Estimates for ideal, clean interfaces

[ML-r2SCAN+rVV10] rhombohedral NaHF2(01-12) covered by monoclinic TaAs2(20-1) (remark: this method failed a lab check: work of separation): work of separation = 0.38 J/m²
[ML-r2SCAN+rVV10] cubic antiperovskite Ca3PN(100) covered by fcc Pt(111) (remark: this method failed a lab check: work of separation): work of separation = 2.39 J/m²